| Formula | Symmetry | Functional | Interband ε2 at 0.75 eV |
|---|---|---|---|
| Sr15Ca | P4/mmm | ML-r2SCAN meta-GGA | 26 |
| EuRbSb | P63/mmc | ML-r2SCAN meta-GGA | 5 |
| iridium ditelluride (IrTe2) | C2/m | ML-r2SCAN+rVV10 | 12 |
| tetratantalum hafnium pentacarbide (HfTa4C5) | I4/m | ML-r2SCAN meta-GGA | 18 |
| Ca2ZnScSe4 | P-1 | ML-r2SCAN meta-GGA | 2.3 |
| MoGaC | P4/mbm | ML-r2SCAN meta-GGA | 17 |
| Zr2SiSb | P6_3/mmc | ML-r2SCAN meta-GGA | 13 |
| Ca2Sc4Ga3Ge | P-4m2 | ML-r2SCAN meta-GGA | 30 |
| AlTl2SbW4 | P2/m | ML-r2SCAN meta-GGA | 31 |
| Ni4Rh3Ir2 | C2/m | ML-r2SCAN meta-GGA | 118 |
| Cr5B4 | P4/m | ML-r2SCAN meta-GGA | 57 |
| Sc3IrNi2 | Cmmm | ML-r2SCAN meta-GGA | 39 |
| BaCu2Si2 | Cmcm | ML-r2SCAN meta-GGA | 18 |
| HfCoPd | Cmcm | ML-r2SCAN meta-GGA | 32 |
| Hf2Mg2Cu3Pd | I212121 | ML-r2SCAN meta-GGA | 56 |
| CrZr2Pd3 | P4/mmm | ML-r2SCAN meta-GGA | 53 |
| BaCaFe7Si4Ge4 | P-62m | ML-r2SCAN meta-GGA | 35 |
| Sr2Ca2GaSi5Ir5 | Ibam | ML-r2SCAN meta-GGA | 35 |
| Rh3Au2 | R-3m | ML-r2SCAN meta-GGA | 107 |
| Sr2NiAl3 | P6_3/mmc | ML-r2SCAN meta-GGA | 39 |
| Y6InBa2Se3 | C2/m | ML-r2SCAN meta-GGA | 29 |
| La2Hf2MgAg3 | Cmcm | ML-r2SCAN meta-GGA | 50 |
| Y4FeRu3 | Pmmm | ML-r2SCAN meta-GGA | 38 |
| CeCuAsF | P-3m1 | ML-r2SCAN meta-GGA | 5 |